Machine-learning estimates, not calculations

tetragonal WSi₂(110) on top of hexagonal Mg(0001) / estimated r2SCAN+rVV10 / work of separation W_sep: 2.28 J m⁻²
δ-NbN(100) on top of triclinic HfZrO₄(001) [baddeleyite (001)] / estimated r2SCAN+rVV10 (remark: this method failed a lab check: work of separation) / work of separation W_sep: 1.78 J m⁻²
cubic Rb₂TeCl₆(110) on top of tetragonal CuGaS₂(110) / estimated r2SCAN+rVV10 / work of separation W_sep: 0.35 J m⁻²
Cmce Ga(111) on Ama2 Sr2GeSe4(010) / estimated r2SCAN+rVV10 (remark: this method failed a lab check: work of separation) / work of separation W_sep: 0.71 J m⁻²
monoclinic NbSe₃(10-1) on top of orthorhombic PtSi(100) / estimated r2SCAN+rVV10 / work of separation W_sep: 0.69 J m⁻²
Fm-3m Ir(111) on P4/nmm CuMnAs(001) / estimated r2SCAN+rVV10 / work of separation W_sep: 4.44 J m⁻²
orthorhombic SrSn(001) on top of orthorhombic AlGaN₂(010) [wurtzite (10-10)] / estimated r2SCAN+rVV10 (remark: this method failed a lab check: work of separation) / work of separation W_sep: 1.33 J m⁻²
rock-salt ThSe(100) on top of L12 Ni₃Si(100) / estimated r2SCAN+rVV10 / work of separation W_sep: 3.04 J m⁻²
monoclinic Ti₈Se₃(001) on top of monoclinic NbSb₂(001) / estimated r2SCAN+rVV10 / work of separation W_sep: 2.77 J m⁻²
P21/m ZrTe3(001) on I41/amd Sn(100) / estimated r2SCAN+rVV10 / work of separation W_sep: 0.54 J m⁻²
I4/mcm Ta2B(101) on Fm-3m Ag(100) / estimated r2SCAN+rVV10 / work of separation W_sep: 2.94 J m⁻²
cubic Li₃Sb(111) on top of hexagonal AlN(10-10) / estimated r2SCAN+rVV10 / work of separation W_sep: 1.27 J m⁻²
orthorhombic LaOS(110) on top of cubic HfO₂(111) / estimated r2SCAN+rVV10 / work of separation W_sep: 0.79 J m⁻²
hexagonal Tc(10-10) on top of hexagonal SrAg₅(11-21) / estimated r2SCAN+rVV10 / work of separation W_sep: 2.6 J m⁻²
fcc Ag(100) on top of tetragonal Zr₂Ni(110) / estimated r2SCAN+rVV10 / work of separation W_sep: 2.69 J m⁻²
zircon-type TaBO₄(110) on top of orthorhombic Bi₂TeO₆(110) / estimated r2SCAN+rVV10 / work of separation W_sep: 1.59 J m⁻²
hexagonal PbI₂(0001) on top of hexagonal LaBr₃(10-10) / estimated r2SCAN+rVV10 / work of separation W_sep: 0.18 J m⁻²
hexagonal Pm(0001) on top of orthorhombic Mo₂C(101) / estimated r2SCAN+rVV10 / work of separation W_sep: 3.68 J m⁻²
cubic RbI(110) on top of monoclinic BaBiO₃(111) / estimated r2SCAN+rVV10 / work of separation W_sep: 0.32 J m⁻²
cubic Ir(110) on top of MoSi2-type TaNi₂(112) / estimated r2SCAN+rVV10 / work of separation W_sep: 6.48 J m⁻²
AlB2-type ThNi₂(0001) on top of TiO₂(110) [P4₂/mnm] / estimated r2SCAN+rVV10 (remark: this method failed a lab check: work of separation) / work of separation W_sep: 2.42 J m⁻²
cubic LaPd₃(110) on top of tetragonal HfO₂(100) / estimated r2SCAN+rVV10 (remark: this method failed a lab check: work of separation) / work of separation W_sep: 1.46 J m⁻²
I41/amd Sn(100) on P-6m2 LiPd(10-10) / estimated r2SCAN+rVV10 / work of separation W_sep: 2.54 J m⁻²
cubic TiN(100) on top of L12 ScRh₃(110) / estimated r2SCAN+rVV10 / work of separation W_sep: 2.77 J m⁻²
tetragonal Y₂BiO₂(001) on top of cubic CoAl₂O₄(110) / estimated r2SCAN+rVV10 (remark: this method failed a lab check: work of separation) / work of separation W_sep: 2.31 J m⁻²
Fd-3m Bi2Ir2O7(111) on Im-3m Ta(111) / estimated r2SCAN+rVV10 / work of separation W_sep: 4.34 J m⁻²
Cmc21 MoP2(010) on Fm-3m YH2(111) / estimated r2SCAN+rVV10 / work of separation W_sep: 1.96 J m⁻²
rhombohedral KLuS₂(10-14) on top of rock-salt LiI(110) / estimated r2SCAN+rVV10 / work of separation W_sep: 0.4 J m⁻²
tetragonal Zr₂Ni(101) on top of hexagonal La(0001) / estimated r2SCAN+rVV10 / work of separation W_sep: 2.47 J m⁻²
cubic LiCl(100) on top of monoclinic MgGeO₃(110) / estimated r2SCAN+rVV10 / work of separation W_sep: 0.49 J m⁻²
hexagonal VB₂(10-11) on top of tetragonal Zr₅Te₄(110) / estimated r2SCAN+rVV10 / work of separation W_sep: 1.57 J m⁻²
hexagonal Cd(0001) on top of tetragonal InGaSb₂(100) [zincblende (110)] / estimated r2SCAN+rVV10 (remark: this method failed a lab check: work of separation) / work of separation W_sep: 0.68 J m⁻²